Machine-learning estimates, not calculations

1. SiC (space group P63mc), -2 state of Ca_C + V_C complex, 4H: ML-predicted HSE06 migration barrier 4.16 eV